Approximate values: calculated results with some random noise added.

Applied to migration of the Pt interstitial in anatase TiO2 (#141, q=+2), approximate DFT-r2SCAN gives the E_mig for 3D diffusion as 1.5 eV.
At the approximate DFT-HSE06 level, the E_mig along [0 0 1] for migration of the In interstitial in polar orthorhombic HfO2 (#29, q=+1) is 1.44 eV.
The E_mig for 3D diffusion obtained with approximate DFT-r2SCAN for V(Rh)-mediated Nb(Rh) diffusion in fcc Rh (#225) is 1.9 eV.
Evaluating the energy to transfer the dopant from the Si0.25Ge0.75 interior to the interface for Sn in place of Ge or Si at the interface of Ge on Si0.25Ge0.75(001) (1.59×10¹⁴ per cm²) (remark: the alloy is an ordered stand-in) with approximate DFT-HSE06 gives 0.0 eV.
With approximate DFT-HSE06, the binding energy of the complex for Fermi level at the conduction band minimum (isolated defects minus complex) for the Ga(Si)-H(i) associate in 4H-SiC is about -0.06 eV.
The approximate DFT-r2SCAN result for the energy at the top of the highest solute-atom jump of V(Nb)-mediated W(Nb) diffusion in bcc Nb (#229) is 1.28 eV.
Based on approximate DFT-r2SCAN, the three-dimensional diffusion barrier (upper limit) for K migration by the interstitial mechanism in BeO (P63mc, wurtzite, charge +1) is estimated at 1.51 eV.
For the In0.4375Al0.5625As/In0.5625Ga0.4375As interface grown on InP(001), we find the approximate HSE06 + spin-orbit coupling barrier height for holes going from In0.4375Al0.5625As to In0.5625Ga0.4375As to be -0.28 eV.
Question: For the Al(Si)-H(i) associate in 4H-SiC, what is the binding energy of the complex for neutral pair from neutral constituents (isolated defects minus complex) in approximate DFT-HSE06? Answer: 3.1 eV.
Q: What is the approximate r²SCAN with hybrid band edges valence-edge offset (barrier for holes) for amorphous BLaO3 on GaSb (remark: a learned potential made the glass; this method failed its lab check)? A: 3.3 eV.
Our approximate r²SCAN (VASP, relaxed) estimate of the ΦBn shift for S for Si in plane 1 (site 5, with 6 Ti and 2 Si as neighbours) at a contact of amorphous Ti0.50Si0.50 on Si, wide sample 8 is 0.11 eV.
If approximate DFT-HSE06 is used for the C(O)-C(O) associate in o-HfO2 (#29) (remark: a level of C_O–C_O may be missing), the resulting binding energy of the complex for neutral pair from neutral constituents (isolated defects minus complex) is about 4.7 eV.
The approximate r²SCAN+rVV10 with HSE06 band edges number for the barrier height for electrons going from antimonene to BiOCl of 1L-BiOCl/1L-antimonene is -1.32 eV.
